A fitted model's guesses for real and hypothetical materials:

Task: estimate the ML-r²SCAN on a learned potential's paths result for calcium diffusing interstitially in Ca4 Hf1 O12 Pb3 in I4mm (ion charge: 2, path: the easiest).
Answer: migration barrier E_m 0.56 eV

Task: estimate the ML-r²SCAN result for Ag5 In1 Sn2 in I4/mmm.
Answer: estimated band gap 0.00 eV

Q: What does ML-r²SCAN give for N2 Te1 in P21/c?
A: The modulus of elasticity in shear is 12.9 GPa.

Task: estimate the ML-r²SCAN+U+rVV10 and HSE06 result for Cs2CoCl4 (caesium tetrachlorocobaltate) in Pnma.
Answer: electronic contribution to the dielectric constant 2.65

Task: estimate the ML-r²SCAN result for non-crystalline 58SnO2-25ZnO-17SiO2 (mol%) (remark: a learned potential made the glass).
Answer: ε_s 12.6

Q: What does ML-r²SCAN+rVV10 give for B2 H2 O5 Sr1 in P2/c?
A: The incompressibility is 88 GPa.

Task: estimate the ML-r²SCAN result for a v_Na× center in Na3 O12 S3 V1 in R3c (Na-rich chemical potentials).
Answer: E_form 3.87 eV

Task: estimate the ML-r²SCAN result for amorphous SiO2/HfO2 with an oxide layer of 75% Po and 25% Na (remark: a learned potential made the glass; this method failed a lab check; the HfO2 is largely crystalline).
Answer: Vth change -1.040 V

Task: estimate the ML-B3LYP result for CaIn3GaAs4 in P4/mcc (remark: without LO-TO splitting).
Answer: highest phonon wavenumber at q = 0 (without LO–TO splitting) 247 cm-1

Q: What does ML-r²SCAN+rVV10 with HSE06 band edges give for Tl (0001)/1L-ZrS2 (remark: this method failed a lab check)?
A: The n-SBH is 0.28 eV.

Task: estimate the ML-r²SCAN+rVV10 result for a Mn3 S6 Te1(20-1) slab in P21/m.
Answer: E_surf 0.30 J m⁻²

Task: estimate the ML-r²SCAN+rVV10 with HSE06 band edges result for Ta (110) on ilmenite-type MgTiO3 (0001).
Answer: n-SBH 0.44 eV